This document contains no calculations or measurements, only machine-learned estimates of what each named method would give. Some random noise has been added.

The ML-estimated r²SCAN number for the interfacial dopant segregation energy of substitutional sulfur on the Ge site at the plane of contact between Yb3Ge5 and Ge (100) (remark: an idealized interface) is about -3.14 eV.
For the work of separation for a film of Pb (111) on Ti-ended Ti5Si3 (10-11) with fluorine at a dose of 7.4e14 cm^-2 at the interface (remark: this method has passed no lab check, and failed one on pairs that react), the ML-estimated r²SCAN+rVV10 value is 0.3 J/m^2.
Note on a pair made of substitutional F on the O site and Sc in an interstitial position in tetragonal SnO: binding energy of the complex (energy cost of separating the pair) for neutral defects with ML-estimated HSE06 is about 0.2 eV.
Turning to CaO (110) covered first with 9.3e14 atoms/cm² of chlorine and then with Mo (110) (remark: this method failed a lab check: a work of adhesion's change between two substrates), the ML-estimated r²SCAN+rVV10 interfacial work of separation (both surfaces relaxed, impurity retained by the one that binds it more strongly) amounts to about 0.6 J/m^2.
The ML-estimated r²SCAN data give the segregation energy (negative when the best interface site is more stable than a site inside the semiconductor) for substitutional bismuth sitting between the ScPd3 film and the Si (100) surface (remark: an idealized interface) as -1.3 eV.
If ML-estimated r²SCAN is used for the Si_Ge substitutional defect at the plane of contact between Na and Ge (110) (remark: an idealized interface), the resulting interface segregation energy (lowest-energy interface site minus semiconductor bulk site) is about 0.24 eV.
ML-estimated r²SCAN interfacial dopant segregation energy for an interface between AlN0.14O1.29 and Si (100) containing substitutional boron (remark: an idealized interface; a learned potential made the glass): about -0.69 eV.
For reference, the ML-estimated HSE06 binding energy (positive if they attract) (between neutral defects) for the N_i–Fe_Si pair in elemental silicon-I is 1.3 eV.
ML-estimated HSE06 | the Ag-Sc pair ($\mathrm{Ag_{i}}$–$\mathrm{Sc_{i}}$) in cubic Sc$_2$O$_3$ | binding energy (positive if they attract) (between neutral defects) | -0.55 eV
With exchange and correlation described by ML-estimated HSE06, the full dissociation energy (cost of separating the cluster into a vacancy and individual dopants, all neutral) for a monovacancy with two As and one Ge substituted in its first shell in Si is 4.00 eV.
For the Mg (0001)/Sc2O3 (110) interface with boron at 3/4 monolayer coverage (remark: not checked against measurements), the ML-estimated r²SCAN relaxed separation energy per unit area is about 1.2 J/m^2.
The entry for an extra chromium atom between lattice sites sitting between the VSi2 film and the Ge (110) surface (remark: an idealized interface) records the ML-estimated r²SCAN best-site segregation energy (interface minus semiconductor interior) as -2.9 eV.
